Learned estimates of DFT results for real and hypothetical materials.

With ML-r2SCAN with HSE06 band edges, we obtain for Hf2Ga3 on H-terminated diamond(111) (remark: this method failed a lab check) an Ec − EF at the interface of 4.8 eV.
With ML-r²SCAN, we obtain for Ca3Zn4In2 in C2/m a bulk elastic modulus of 46 GPa.